Surrogate-model predictions

| compound | symmetry | case | theory | remark | result |
|---|---|---|---|---|---|
| monoclinic ZrO2 | - | C substituting for Zr and Zr at a site normally held by O side by side | surrogate HSE06 | - | binding energy (positive if they attract) (C_Zr(-2) + Zr_O(0) → C_Zr–Zr_O(-2)) 4.92 eV |
| rock-salt MgO | - | vacancy on the O sublattice immediately neighbouring the Sn-on-Mg substitution | ML-estimated HSE06 | shallow levels aren't counted | distance of the +2/+1 level below the conduction band 2.01 eV |
| 4H-SiC | - | interstitial Mn directly beside P occupying one C site | estimated HSE06 | - | binding energy (positive if they attract) (between neutral defects) 0.65 eV |
| beta-Si3N4 | - | Al on Si's site next to O on N's site | surrogate HSE06 | - | binding energy (Fermi level at mid-gap) 1.3 eV |
| w-AlN | - | Mo_Al-Si_Al complex | estimated HSE06 | - | neutral binding energy 1.66 eV |
| orthorhombic Si2N2O | - | nearest-neighbor pair of a Cu interstitial and a Mg_Si substitution | ML-estimated HSE06 | shallow levels aren't counted | distance of the -1/-3 level below the conduction band 0.54 eV |
| Si-I | - | nearest-neighbor pair of substitutional Pd on the Si sublattice and Ga at a Si site | estimated HSE06 | - | binding energy (positive if they attract) (Ga_Si(-1) + Pd_Si(+2) → Ga_Si–Pd_Si(+1)) 1.2 eV |
| C | Fd-3m | H_i defect and Se on the C sublattice on neighbouring sites | surrogate HSE06 | - | complex binding energy, Se_C(0) + H_i(-1) → Se_C–H_i(-1) 0.77 eV |
| hexagonal La2O3 | P-3m1 | 1NN complex of Te on the O sublattice with Ge substituting for La | surrogate HSE06 | - | binding energy (positive if they attract) (Ge_La(-1) + Te_O(0) → Ge_La–Te_O(-1)) 1.35 eV |
| polar orthorhombic HfO2 | - | Be_i defect next to the Sr-on-Hf substitution | ML-HSE06 | - | pair binding energy for a Fermi level at mid-gap 1.06 eV |
| Ge | - | interstitial Lu atom [+3], diamond-cubic | estimated r2SCAN | - | migration barrier 1.36 eV |
| wurtzite GaN | P63mc | one Cl atom in an interstitial position and the P-on-N substitution side by side | surrogate HSE06 | - | stabilization energy of the pair in P_N(+1) + Cl_i(+1) → P_N–Cl_i(+2) 0.37 eV |
| bulk 2H-MoS2 | - | Al_Mo-Si_Mo complex | ML-HSE06 | shallow levels aren't counted | E_C − ε(-1/-2) 0.98 eV |
| TaC | Fm-3m | Zn_Ta-V_Ta pair, rock-salt | ML-r2SCAN | - | activation energy for migration 4.38 eV |
| zinc-blende GaAs | - | Cl on the As site next to Sn on the Ga site | surrogate HSE06 | shallow levels aren't counted | transition level for +2/+1 relative to the VBM 0.31 eV |
| alpha-quartz SiO2 | P3221 | B on Si's site next to Hf on Si's site | ML-HSE06 | - | binding energy in the neutral charge state 0.52 eV |
| crystalline InGaZnO4, with Ga and Zn ordered in rows | - | substitutional Al on the Zn sublattice paired with an I atom occupying an O site | ML-estimated HSE06 | - | binding energy with pair and constituents neutral -0.49 eV |
| BN | F-43m | one Sn atom in place of a host B atom and N at a site normally held by B side by side | ML-predicted HSE06 | - | binding energy (positive if they attract) (N_B(+1) + Sn_B(+1) → N_B–Sn_B(+2)) -0.21 eV |
| LaAlO3 | R-3c | Si(i)^-2, rhombohedral | estimated r2SCAN | - | diffusion barrier 1.29 eV |
| bixbyite In2O3 | Ia-3 | Ba_In-Cr_i pair | ML-predicted HSE06 | shallow levels aren't counted | transition level above valence band (+3/+2) 0.16 eV |
| SiGe, ordered as zinc blende (the real alloy is random) | - | single Al atom replacing Ge with F occupying one Si site as its nearest neighbour | ML-predicted HSE06 | shallow levels aren't counted | transition level above valence band (-1/-2) 1.07 eV |
| β-Ga2O3 | - | Mo_Ga-W_Ga complex | surrogate HSE06 | - | binding energy (positive if they attract) (between neutral defects) 0.16 eV |
| ceria (CeO2) | Fm-3m | complex of Te substituting for O and Sr on the Ce sublattice at nearest-neighbour separation | ML-HSE06 | - | energy gain upon Sr_Ce(-2) + Te_O(+2) → Sr_Ce–Te_O(0) 1.35 eV |
| tetragonal rutile SnO2 | - | Ta_Sn-O_i pair | ML-estimated HSE06 | - | binding energy (positive if they attract) (Ta_Sn(+1) + O_i(0) → Ta_Sn–O_i(+1)) 0.56 eV |
| HfZrO4 | Pc | extra, interstitial Cu atom beside Ga in place of one Zr atom, an ordered alloy | estimated HSE06 | shallow levels aren't counted | charge transition level (0/-2) below the conduction band minimum 0.68 eV |
| α-Al2O3 | - | Cl on O's site next to Fe on Al's site | estimated HSE06 | shallow levels aren't counted | -2/-3 charge-state transition energy above the VBM 8.09 eV |
| cubic BAs | F-43m | Zn at a B site paired with a H interstitial | surrogate HSE06 | - | pair binding energy (Zn_B(-1) + H_i(+1) → Zn_B–H_i(0)) 1.17 eV |
| tetragonal SrTiO3 | - | single O vacancy with Be on the Ti sublattice as its nearest neighbour | ML-estimated HSE06 | - | binding energy of the pair in charge state +2 0.72 eV |
| BeO | P63mc | Cu_Be–V_Be complex with charge -3, wurtzite | ML-r2SCAN | - | activation energy for migration 1.83 eV |
| HfSiO4 | I41/amd | B_Si-Cu_Hf complex | surrogate HSE06 | shallow levels aren't counted | 0/-1 thermodynamic level (from VBM) 1 eV |
| zincite (ZnO) | - | Cu on Zn's site next to Ge on Zn's site | ML-predicted HSE06 | - | binding energy when E_F lies at mid-gap 0.2 eV |
| Y2O3 | Ia-3 | vanadium migration by the interstitial mechanism, bixbyite, charge 0 | ML-estimated HSE06 | - | migration barrier 1.78 eV |